Properties predicted by machine learning for materials that may not exist

NaLiCaMgP2 [P3m1]; ML-r²SCAN shifted to the HSE06 gap; direct optical absorption onset E_onset at 1 μm⁻¹: 2.67 eV
RbCeSeS [P-1]; ML-r²SCAN+rVV10 shifted to the HSE06 gap; direct optical absorption onset E_onset at 1 μm⁻¹: 3.04 eV
S16H38I2N4O2 [P-1]; ML-r²SCAN+rVV10 shifted to the HSE06 gap; direct optical absorption onset E_onset at 1 μm⁻¹: 4.02 eV
monoclinic Al2O8Rb7 [P21/c, monoclinic]; ML-r²SCAN+U shifted to the HSE06 gap; direct optical absorption onset E_onset at 1 μm⁻¹: 3.07 eV
trigonal Cs2O7Pa2Sr [P3, trigonal]; ML-r²SCAN shifted to the HSE06 gap; direct optical absorption onset E_onset at 1 μm⁻¹: 5.32 eV
monoclinic GaNbO5Pb [C2/c, monoclinic]; ML-r²SCAN shifted to the HSE06 gap; direct optical absorption onset E_onset at 1 μm⁻¹: 3.83 eV
orthorhombic O4SSr5 [Immm, orthorhombic]; ML-r²SCAN+rVV10 shifted to the HSE06 gap; direct optical absorption onset E_onset at 1 μm⁻¹: 4.36 eV
LaGdO3 [Pnma]; ML-r²SCAN shifted to the HSE06 gap; direct optical absorption onset E_onset at 1 μm⁻¹: 6.15 eV
monoclinic GeH4N2O3Rb4 [P21/c, monoclinic]; ML-r²SCAN shifted to the HSE06 gap; direct optical absorption onset E_onset at 1 μm⁻¹: 4.50 eV
tetragonal BiCa3Sb [P4/mbm, tetragonal]; ML-r²SCAN shifted to the HSE06 gap+SOC; direct optical absorption onset E_onset at 1 μm⁻¹: 0.86 eV
orthorhombic BiCuSeSnTe2 [Cmcm, orthorhombic]; ML-r²SCAN+rVV10 shifted to the HSE06 gap; direct optical absorption onset E_onset at 1 μm⁻¹: 1.00 eV
monoclinic Ba5Bi2F30H5Tl3 [P21, monoclinic]; ML-r²SCAN shifted to the HSE06 gap; direct optical absorption onset E_onset at 1 μm⁻¹: 4.54 eV
Mg2ZnAs2 [Cmc21]; ML-r²SCAN+rVV10 shifted to the HSE06 gap; direct optical absorption onset E_onset at 1 μm⁻¹: 1.77 eV
HfMo2Te6 [P3m1]; ML-r²SCAN+rVV10 shifted to the HSE06 gap; direct optical absorption onset E_onset at 1 μm⁻¹: 1.09 eV
trigonal Mo2O9Ra3Sr [P-3m1, trigonal]; ML-r²SCAN+U shifted to the HSE06 gap; direct optical absorption onset E_onset at 1 μm⁻¹: 1.55 eV
monoclinic AgLiO7Si2 [C2, monoclinic]; ML-r²SCAN shifted to the HSE06 gap; direct optical absorption onset E_onset at 1 μm⁻¹: 2.41 eV
tetragonal Ga2Rb3Sb3Se7Te2 [I-4m2, tetragonal]; ML-r²SCAN+rVV10 shifted to the HSE06 gap; direct optical absorption onset E_onset at 1 μm⁻¹: 1.56 eV
PH4Br [P4/nmm]; ML-r²SCAN shifted to the HSE06 gap+SOC; direct optical absorption onset E_onset at 1 μm⁻¹: 5.21 eV
BaAg2(CO3)2 [P-3]; ML-r²SCAN+rVV10 shifted to the HSE06 gap; direct optical absorption onset E_onset at 1 μm⁻¹: 4.87 eV
Li2SrMg(PO4)2 [P-3]; ML-r²SCAN shifted to the HSE06 gap; direct optical absorption onset E_onset at 1 μm⁻¹: 8.36 eV
triclinic C14H28MgN2O12S2 [P-1, triclinic]; ML-r²SCAN+rVV10 shifted to the HSE06 gap; direct optical absorption onset E_onset at 1 μm⁻¹: 5.21 eV
rhombohedral AlBiSe3 [R3m, rhombohedral]; ML-r²SCAN+rVV10 shifted to the HSE06 gap; direct optical absorption onset E_onset at 1 μm⁻¹: 1.86 eV
monoclinic La2O6RhSc [P21/c, monoclinic]; ML-r²SCAN shifted to the HSE06 gap; direct optical absorption onset E_onset at 1 μm⁻¹: 3.81 eV
Ba2Na2CaAs2O7 [P-1]; ML-r²SCAN+rVV10 shifted to the HSE06 gap; direct optical absorption onset E_onset at 1 μm⁻¹: 4.59 eV